Estimates, from a fitted model

Columns: ML-estimated enthalpy of formation from the elements [eV atom⁻¹]; ML-estimated modulus of compression [GPa]; ML-estimated volume per atom [Å³ per atom]; ML-estimated room-temperature thermal conductivity [W m⁻¹ K⁻¹]; ML-estimated hardness [GPa]
Ag3Pb = 0.02 78 19.2 58 1.89
TlAg9S5 [R-3c] = -0.14 54 20 0.229 0.54
Sr4Nb2O9 = -3.19 98 15.2 2.29 5.8
CsK₃Cl₄ = -2.27 17.4 33 2.21 0.129
Rb₂TeMo₃O₁₂ = -1.94 41.0 15.7 1.18 2.97
ZnH2TeO5 = -1.30 78 10.0 2.66 4.29
Cs₁₁Dy₆HgBr₂₇Cl₄ = -2.13 14.2 37 0.333 0.62
YCo₂Mo = -0.13 141 15.8 13.1 6.2
MnNb₂P₂O₁₁ [Cm] = -2.66 93 12.6 2.26 7.3
K₃MnH₅ [I4/mcm] = -0.25 17.7 18.4 2.92 1.43
Co₂VTe = -0.19 152 14.1 15.7 5.3
Cd₂Ge [Fm-3m] = 0.01 59 23 17.6 2.13
NbNSe = -0.93 85 17.2 9.7 7.6
MgF₃ = -3.01 43.5 11.6 7.8 3.43
Ag₆SbS₅Br = -0.22 41.7 22 0.207 0.89
CeBe2 = -0.10 66 16.7 18.2 5.0
AlO3Rh = -2.16 241 9.3 12.5 20.1
CoSn₄F = -0.57 81 20 18.1 2.96
Ni3Pb = -0.01 144 13.5 23.0 3.36
Sc₆Re = -0.15 70 23 8.1 2.01
Sn₀.₉₇Lu₀.₀₃O₂ = -2.05 211 11.9 62 11.9
LiIO₂F₂ [Cmcm] = -1.52 26.6 13.7 0.91 1.76
Ba₃MoO₆ = -2.78 92 16.8 1.27 4.78
YV₅O₁₄ = -2.59 63 13.8 2.09 5.5